Task: estimate the ML model of a dielectric-dependent hybrid + SOC result for the AgSbO3/SrSnO3 interface, pseudomorphic on K0.5Ag0.5SbO3(001) (remark: this method failed a lab check).
Answer: barrier height for holes going from AgSbO3 to SrSnO3 1.30 eV

Task: estimate the ML model of a dielectric-dependent hybrid + SOC result for the Ba0.5Pb0.5TiO3/AgSbO3 interface, pseudomorphic on SrTiO3(001) (remark: this method failed a lab check).
Answer: barrier height for holes going from Ba0.5Pb0.5TiO3 to AgSbO3 0.43 eV

Q: What does an ML model of a dielectric-dependent hybrid + SOC give for SrZr0.75Sn0.25O3/NaSbO3 on KNbO3(001) (remark: this method failed a lab check)?
A: The barrier height for holes going from SrZr0.75Sn0.25O3 to NaSbO3 is 0.09 eV.

Task: estimate the ML model of a dielectric-dependent hybrid + SOC result for the SrZrO3/Ba0.5Ca0.5HfO3 interface, pseudomorphic on SrZr0.25Sn0.75O3(001) (remark: this method failed a lab check).
Answer: barrier height for holes going from SrZrO3 to Ba0.5Ca0.5HfO3 -0.02 eV

Task: estimate the ML model of a dielectric-dependent hybrid + SOC result for the Ba0.5Pb0.5Zr0.5Sn0.5O3/SrZrO3 interface, pseudomorphic on BaSnO3(001) (remark: this method failed a lab check).
Answer: barrier height for holes going from Ba0.5Pb0.5Zr0.5Sn0.5O3 to SrZrO3 0.66 eV

Q: What does an ML model of a dielectric-dependent hybrid + SOC give for the CaSnO3/PbZrO3 interface, pseudomorphic on PrScO3(001) (remark: this method failed a lab check)?
A: The barrier height for holes going from CaSnO3 to PbZrO3 is -1.55 eV.

Q: What does an ML model of a dielectric-dependent hybrid + SOC give for the β-AlIn0.5Ga0.5O3/β-(Al0.25Ga0.75)2O3 interface, pseudomorphic on β-Al0.5In0.25Ga1.25O3(−201) (remark: this method failed a lab check)?
A: The barrier height for holes going from β-AlIn0.5Ga0.5O3 to β-Al0.5Ga1.5O3 is 0.21 eV.

Q: What does an ML model of a dielectric-dependent hybrid + SOC give for the β-Al0.25In0.25Ga1.5O3/β-Al1.25In0.5Ga0.25O3 interface, pseudomorphic on β-AlIn0.25Ga0.75O3(001) (remark: this method failed a lab check)?
A: The barrier height for holes going from β-Al0.25In0.25Ga1.5O3 to β-Al1.25In0.5Ga0.25O3 is 0.12 eV.

Task: estimate the ML model of a dielectric-dependent hybrid + SOC result for Ba0.5Ca0.5TiO3/K0.5Ag0.5Nb0.75Sb0.25O3 on LSAT(001) (remark: this method failed a lab check).
Answer: barrier height for holes going from Ba0.5Ca0.5TiO3 to K0.5Ag0.5Nb0.75Sb0.25O3 -0.10 eV

Q: What does an ML model of a dielectric-dependent hybrid + SOC give for the β-Al0.5In0.25Ga1.25O3/β-(Al0.25Ga0.75)2O3 interface, pseudomorphic on β-AlIn0.25Ga0.75O3(−201) (remark: this method failed a lab check)?
A: The barrier height for holes going from β-Al0.5In0.25Ga1.25O3 to β-Al0.5Ga1.5O3 is 0.19 eV.

Q: What does an ML model of a dielectric-dependent hybrid + SOC give for LaInO3/PbZr0.25Ti0.75O3 on LaScO3(001) (remark: this method failed a lab check)?
A: The barrier height for holes going from LaInO3 to PbZr0.25Ti0.75O3 is -0.80 eV.

Q: What does an ML model of a dielectric-dependent hybrid + SOC give for the AgTaO3/KTaO3 interface, pseudomorphic on SrSnO3(001) (remark: this method failed a lab check)?
A: The barrier height for holes going from AgTaO3 to KTaO3 is 0.53 eV.

Q: What does an ML model of a dielectric-dependent hybrid + SOC give for the PbZr0.75Ti0.25O3/Ba0.5Sr0.5HfO3 interface, pseudomorphic on Sr0.5Pb0.5Hf0.75Ti0.25O3(001) (remark: this method failed a lab check)?
A: The barrier height for holes going from PbZr0.75Ti0.25O3 to Ba0.5Sr0.5HfO3 is 1.30 eV.

Q: What does an ML model of a dielectric-dependent hybrid + SOC give for the Ba0.5Ca0.5HfO3/NaTa0.5Sb0.5O3 interface, pseudomorphic on PrScO3(001) (remark: this method failed a lab check)?
A: The barrier height for holes going from Ba0.5Ca0.5HfO3 to NaTa0.5Sb0.5O3 is -0.04 eV.

Task: estimate the ML model of a dielectric-dependent hybrid + SOC result for KTaO3/KTa0.75Sb0.25O3 on Ca0.5Pb0.5Sn0.5Ti0.5O3(001) (remark: this method failed a lab check).
Answer: barrier height for holes going from KTaO3 to KTa0.75Sb0.25O3 0.20 eV

Task: estimate the ML model of a dielectric-dependent hybrid + SOC result for the LaGaO3/Ba0.5Pb0.5HfO3 interface, pseudomorphic on PbZr0.5Ge0.5O3(001) (remark: this method failed a lab check).
Answer: barrier height for holes going from LaGaO3 to Ba0.5Pb0.5HfO3 -0.56 eV